Estimated by a model fitted to DFT

crystal	method	remark	result
film of orthorhombic VB (010) on cubic YPd₃ (100)	ML-r2SCAN+rVV10	-	work of separation per unit area 5.3 J/m2
I4/mcm Ta5Ge3(110) on P63/mmc Ti2AlN(0001)	ML-r2SCAN+rVV10	-	work of separation per unit area 5 J/m2
film of cubic ZrIr₃ (111) on cubic LaMg₂ (111)	ML-r2SCAN+rVV10	-	work of separation per unit area 3.3 J/m2
film of orthorhombic PdSe₂ (001) on cubic NaCl (110)	ML-r2SCAN+rVV10	-	work of separation per unit area 0.3 J/m2
Al (001) coating on Re-terminated ReB₂ (0001) (rhenium diboride type)	ML-r2SCAN+rVV10	this method has passed no lab check, and failed one on pairs that react	interface separation energy 4.5 J/m2
Fd-3m ZrW2(110) on P6/mmm LaCu2(10-11)	ML-r2SCAN+rVV10	-	work of separation per unit area 3.2 J/m2
film of MAX-phase Ti₂GaN (10-11) on bcc Ta (100)	ML-r2SCAN+rVV10	-	work of separation per unit area 3.4 J/m2
Mo (110) coating on Li₂O (111) (antifluorite type)	ML-r2SCAN+rVV10	this method failed a lab check: a work of adhesion's change between two substrates	interface separation energy 0.8 J/m2
film of β-Mn-type Mo₃Al₂C (100) on CrB-type TaB (010)	ML-r2SCAN+rVV10	-	work of separation per unit area 5.5 J/m2
P4/mcc TaTe4(100) on Fm-3m HfN(100)	ML-r2SCAN+rVV10	-	work of separation per unit area 1.2 J/m2
Fm-3m NaF(100) on P-4m2 CdZnTe2(100) [zincblende (110)]	ML-r2SCAN+rVV10	-	work of separation per unit area 0.2 J/m2
Sc(0001) on Pb-ended PbTiO3(100) (tetragonal perovskite structure)	ML-r2SCAN+rVV10	this method failed a lab check: a work of adhesion's change between two substrates	interface separation energy 1.9 J/m2
P63/mmc Mo2GaC(0001) on R-3m GeSb2Te4(0001)	ML-r2SCAN+rVV10	this method failed a lab check: work of separation	work of separation per unit area 2.2 J/m2
film of B20 PdGa (111) on fluorite-type PtIn₂ (111)	ML-r2SCAN+rVV10	-	work of separation per unit area 2.3 J/m2
film of cubic HfO₂ (111) on tetragonal MgF₂ (100)	ML-r2SCAN+rVV10	-	work of separation per unit area 1.3 J/m2
Ru (0001) coating on Al-terminated Nb₂AlC (0001) (211 MAX type)	ML-r2SCAN+rVV10	this method has passed no lab check, and failed one on pairs that react	interface separation energy 4.8 J/m2